In$_{0.1875}$Al$_{0.5625}$Ga$_{0.25}$As/InP heterojunction, pseudomorphic on InP(001) | ML-HSE06 + SOC (remark: this method failed a lab check) | electron barrier from the first layer into the second: -0.37 eV
Sm2ThS5 (Pnma), at 300 K | ML-r2SCAN | isotopically pure lattice thermal conductivity: 2.64 W/(m K)